ML-r2SCAN+rVV10 gives a (0001) slab of NaCa4Hg2TlC16 (P-3m1) a work function of 3.65 eV. ML-r2SCAN+rVV10 predicts that single-layer PtTe2/In(101) has a unrelaxed work of separation of 0.57 J/m². ML-r2SCAN predicts that non-crystalline Zr0.61Si0.23Ta0.11Hf0.05O2.055 (remark: a learned potential made the glass) has a static dielectric constant of 16.7. ML-r2SCAN gives a (221) slab of NaFe9CuO16 (P4/mbm) a surface energy of 1.11 J/m². ML-r2SCAN+rVV10 with HSE06 band edges predicts that single-layer ZrSe2/Os(10-10) (remark: this method failed a lab check) has an electron barrier of 0.43 eV. ML-r2SCAN predicts that a-Fe0.48Co0.35Mg0.17 (remark: a learned potential made the glass) has a formation energy of 0.07 eV/atom. an ML model of a dielectric-dependent hybrid+SOC predicts that the SrZrxSn1−xO3 (x = 0.75)/KNbO3 heterojunction, strained to PbHfO3 (001) (remark: this method failed a lab check) has an electron barrier from the first layer into the second of -2.83 eV. ML-r2SCAN predicts that a neutral lanthanum vacancy defect in LaPdCd2 (Cmcm) (La-rich limit) has a formation energy of 2.95 eV. ML-r2SCAN+rVV10 gives CsLiTiTe3 (P2_1/m) a mean lattice thermal conductivity with one isotope of each element at 300 K by the Boltzmann equation in r2SCAN of 0.91 W/(m K). ML-r2SCAN predicts that a-Fe0.69Cu0.19B0.12 (remark: a learned potential made the glass) has a formation energy of 0.12 eV/atom. ML-HSE06+SOC predicts that the In0.3125Al0.6875As0.75P0.25/GaAs1−xSbx (x = 0.125) heterojunction, strained to AlAs0.875P0.125 (001) (remark: this method failed a lab check) has an electron barrier from the first layer into the second of -0.17 eV. ML-r2SCAN predicts that the (0001) surface of CoPaF6 (R-3) (from the bulk band edges) has an ionization energy of 5.40 eV.